The numbers that follow are not calculations or measurements: all are machine-learned estimates of what the specified method would give. Some random noise has been added.

For interstitial Li neighboring interstitial Li in zinc-blende SiGe (F-43m, ordered alloy), the ML-estimated HSE06 hybrid DFT association energy (neutral pair from neutral constituents, energy cost of separating the pair) is 0.9 eV.
At the ML-estimated HSE06 hybrid DFT level, the binding energy (positive if they attract) (between neutral defects) for the Cl-Pd pair (Cl$_{i}$–Pd$_{i}$) in wurtzite aluminum nitride (P6$_{3}$mc) is 3.58 eV.
For substitutional germanium where V3Ge (relaxed from COD 1538974) meets Si(001) (remark: an idealized interface), the interface segregation energy (referenced to the dopant inside the semiconductor, negative if the best interface site attracts it) expected from ML-estimated r2SCAN meta-GGA is 0.0 eV.
The ML-estimated HSE06 hybrid DFT prediction for the association energy (neutral pair from neutral constituents, positive if bound) of the Ni_i–Ge_Ga complex in beta-Ga2O3 (C2/m) is 0.5 eV.
Modelling the complex formed when the fluorine interstitial joins a monovacancy with one Se substituted in its first shell in Ge with ML-estimated HSE06 hybrid DFT, one finds that the sequential binding energy (energy with which the preformed neutral cluster holds one further neutral interstitial) is 1.96 eV.
The ML-estimated HSE06 hybrid DFT number for the trap binding energy (last interstitial only, all species neutral, positive if trapped) of titanium at an interstitial site added to a complex of one vacancy and two Sb on adjoining lattice sites in Ge is 2.1 eV.
Note on antimony substituting for Si located at the Si(001)/V2B3 (relaxed from COD 1510956) boundary (remark: an idealized interface): segregation energy with ML-estimated r2SCAN meta-GGA is -1.1 eV.
Result for the nitrogen-on-Si substitution at the interface of WGe2 on Si(111) (remark: an idealized interface), ML-estimated r2SCAN meta-GGA level, interfacial segregation energy: -1.8 eV.
The ML-estimated r2SCAN meta-GGA data give the solute segregation energy (energy with the dopant at its preferred interface site less that with it in the semiconductor) for Lu3Si5 on Si(111) with an interstitial nickel atom at the interface (remark: an idealized interface) as about -2.0 eV.
The ML-estimated r2SCAN+rVV10 result for the work of separation (relaxed, with the impurity staying on whichever surface gives the lower energy) of the Co(0001)/MoSi2(001) (molybdenum disilicide type) interface with 8.2 atoms of nitrogen per square nanometre (remark: this method has passed no lab check, and failed one on pairs that react) is 2.6 J/m2.
[ML-estimated r2SCAN meta-GGA] The interfacial work of separation (both surfaces relaxed, impurity retained by the one that binds it more strongly) for Ca(111) on Ti-terminated Ti2AlC(0001) (211 MAX type) with 1.1e15 atoms/cm² of sulfur between them (remark: not checked against measurements) is 1.7 J/m2.
[ML-estimated HSE06 hybrid DFT] The binding energy Eb (positive means attraction) for neutral pair from neutral constituents for a nearest-neighbor Pd_i–C_Si pair in zinc blende SiGe (alloy in an ordered configuration) is about 0.51 eV.
